Properties predicted by machine learning for possibly hypothetical materials

Calculations on Cr(110) on LaOCl(001) (matlockite structure) with ML-r2SCAN+rVV10 with HSE06 band edges yield an electron barrier of 1.39 eV.
With ML-r2SCAN+rVV10 with HSE06 band edges, we obtain for the CoAl(110)/HfSiO4(101) interface an electron barrier of 3.48 eV.